Properties predicted by machine learning for real and hypothetical materials (not first-principles results):

ML-r2SCAN+rVV10 predicts that KBi5S8 (Cm, No. 8) has a Debye temp. (from avg. phonon frequency) of 275 K.